Properties predicted by machine learning for possibly hypothetical materials (not first-principles results)

non-crystalline aluminum hafnium oxynitride (Hf/(Al+Hf) = 0.22, N/(N+O) = 0.11)
functional: ML-r2SCAN+rVV10
remark: a learned potential made the glass
density: 5.0 g/cm³